Rough figures, taken from calculations and perturbed at random.

System: substitutional B on the Al or Ga site at the AlN/GaN(0001) heterointerface (0.71 x 10^14 cm^-2); functional: approximate r2SCAN meta-GGA; segregation energy from bulk GaN: about -0.03 eV.
The approximate HSE06 hybrid DFT number for the segregation energy from bulk Si₀.₅Ge₀.₅ of interstitial Br at the Si₀.₅Ge₀.₅/Si(110) interface (1.19 x 10^14 cm^-2) (remark: another sort of site lies lower; the alloy is an ordered stand-in) is about -0.01 eV.
The approximate r2SCAN meta-GGA result for the energy change on moving the impurity from bulk silicon to the interface of F as an interstitial at the interface of Si0.5Ge0.5 on Si(111) (1.95×10¹⁴ per cm²) (remark: the alloy is an ordered stand-in) is about 0.0 eV.
The approximate HSE06 hybrid DFT result for the segregation energy from bulk InP of Si in place of Al or In at the interface of In0.5Al0.5As on InP(001) (1.43×10¹⁴ per cm²) is about -0.01 eV.
What does approximate HSE06 hybrid DFT give for the energy change on moving the impurity from bulk silicon to the interface of substitutional Al on Ge or Si sites at the Si₀.₅Ge₀.₅/Si(110) interface (1.19 x 10^14 cm^-2) (remark: the alloy is an ordered stand-in)? -0.33 eV.
Next is substitutional Te on Ge or Si sites at the Si₀.₅Ge₀.₅/Si(110) interface (1.19 x 10^14 cm^-2) (remark: the alloy is an ordered stand-in), where approximate HSE06 hybrid DFT puts the segregation energy from bulk Si₀.₅Ge₀.₅ at about 0.05 eV.
For Bi in place of Si at the interface of GaP on Si(001) (0.84×10¹⁴ per cm²), approximate r2SCAN meta-GGA gives the energy change on moving the impurity from bulk silicon to the interface as 0.0 eV.
As for substitutional Bi on Ge or Si sites at the Si₀.₇₅Ge₀.₂₅/Si(001) interface (0.84 x 10^14 cm^-2) (remark: the alloy is an ordered stand-in), the energy change on moving the impurity from bulk silicon to the interface with approximate r2SCAN meta-GGA comes out at -0.03 eV.
